Q: What does ML-r2SCAN meta-GGA give for TiTaVCo3Sn2Bi [Cm]?
A: The mean lattice thermal conductivity with one isotope of each element at 300 K by the Boltzmann equation in r2SCAN is 11.2 W/(m K).

Task: estimate the ML-r2SCAN meta-GGA result for HgKBO₃ [#198] (at a temperature of 300 K).
Answer: isotopically pure lattice thermal conductivity 0.84 W/(m K)

Task: estimate the ML-r2SCAN meta-GGA result for K₆RbCs₂P₃ [#164] (temperature: 300).
Answer: mean lattice thermal conductivity with one isotope of each element at 300 K by the Boltzmann equation in r2SCAN 0.53 W/(m K)

Q: What does ML-r²SCAN+U give for In₂CrTa₂Si₄O₁₈ [#146] (at a temperature of 300 K)?
A: The isotopically pure lattice thermal conductivity is 4.9 W/(m K).

Task: estimate the ML-r²SCAN+U result for VNi₁₅Si₈O₃₂ [#8] (at a temperature of 300 K).
Answer: isotopically pure lattice thermal conductivity 14.3 W/(m K)

Task: estimate the ML-r2SCAN meta-GGA result for IrPdBaO₆ [#139] (at a temperature of 300 K).
Answer: isotopically pure lattice thermal conductivity 6.4 W/(m K)

Q: What does ML-r2SCAN meta-GGA give for W₂TaLiSN₄ [#82] (temperature: 300)?
A: The mean lattice thermal conductivity with one isotope of each element at 300 K by the Boltzmann equation in r2SCAN is 39 W/(m K).

Task: estimate the ML-r2SCAN meta-GGA result for Mg3InPSeS2 [P1] (temperature: 300).
Answer: mean lattice thermal conductivity with one isotope of each element at 300 K by the Boltzmann equation in r2SCAN 11.0 W/(m K)

Task: estimate the ML-r²SCAN+rVV10 result for Re₄TlK₂CsTe₁₀ [#146] (temperature: 300).
Answer: mean lattice thermal conductivity with one isotope of each element at 300 K by the Boltzmann equation in r2SCAN 0.240 W/(m K)

Q: What does ML-r2SCAN meta-GGA give for Na2BeAg2Se3 [P-4m2]?
A: The mean lattice thermal conductivity with one isotope of each element at 300 K by the Boltzmann equation in r2SCAN is 0.68 W/(m K).

Q: What does ML-r2SCAN meta-GGA give for BeBa₃Te₄ [#38] (temperature: 300)?
A: The mean lattice thermal conductivity with one isotope of each element at 300 K by the Boltzmann equation in r2SCAN is 1.07 W/(m K).

Task: estimate the ML-r2SCAN meta-GGA result for LaCrO₆Te [#2].
Answer: mean lattice thermal conductivity with one isotope of each element at 300 K by the Boltzmann equation in r2SCAN 4.5 W/(m K)

Q: What does ML-r²SCAN+rVV10 give for In₄GeSe₄ [#205] (at a temperature of 300 K)?
A: The isotopically pure lattice thermal conductivity is 3.05 W/(m K).

Task: estimate the ML-r²SCAN+rVV10 result for In₂MgBa₂As₄ [#1] (at a temperature of 300 K).
Answer: isotopically pure lattice thermal conductivity 1.29 W/(m K)

Task: estimate the ML-r²SCAN+U result for WTaMg₂O₆ [#146] (at a temperature of 300 K).
Answer: isotopically pure lattice thermal conductivity 8.4 W/(m K)

Q: What does ML-r2SCAN meta-GGA give for Ti₂Lu₄Sr₃F₂₆ [#15] (at a temperature of 300 K)?
A: The isotopically pure lattice thermal conductivity is 1.14 W/(m K).